Values estimated by a neural network (not simulated directly):

ML-DFT (r2SCAN) predicts that LuW2Zn2 [#139] has a maximum plasma frequency of 5.27 eV.
ML-DFT (r2SCAN) gives Sr2Rh5Bi4 [#69] a maximum plasma frequency of 3.90 eV.
ML-r2SCAN+rVV10 gives Ba4PS [#12] a maximum plasma frequency of 1.58 eV.
ML-DFT (r2SCAN) predicts that Sr4Be3Si20 [#59] has a maximum plasma frequency of 3.75 eV.
ML-DFT (r2SCAN) predicts that AgZr4Se8 [C2/m] has a maximum plasma frequency of 2.78 eV.
ML-DFT (r2SCAN) gives Y4N [C2/c] a maximum plasma frequency of 1.67 eV.
ML-DFT (r2SCAN) predicts that MnCo2AuO [#123] has a maximum plasma frequency of 4.22 eV.
ML-DFT (r2SCAN) gives Ca8Sn16B9Pt3Au4 [#99] a maximum plasma frequency of 3.97 eV.
ML-DFT (r2SCAN) predicts that ScNbB2 [#38] has a maximum plasma frequency of 5.91 eV.
ML-DFT (r2SCAN) predicts that Pd2Pt4In2B [#139] has a maximum plasma frequency of 4.13 eV.
ML-DFT (r2SCAN) gives HfTa2C3 [C2/m] a maximum plasma frequency of 6.51 eV.
ML-DFT (r2SCAN) predicts that La3Au7Si4 [C2/m] has a maximum plasma frequency of 3.70 eV.
ML-DFT (r2SCAN) gives BaHf2InGe [C2/m] a maximum plasma frequency of 3.26 eV.
ML-DFT (r2SCAN) predicts that SrAuPt2Al [#44] has a maximum plasma frequency of 5.27 eV.
ML-DFT (r2SCAN) gives VCo13 [#12] a maximum plasma frequency of 4.81 eV.
ML-DFT (r2SCAN) predicts that Pd8Ga2Se [#123] has a maximum plasma frequency of 2.80 eV.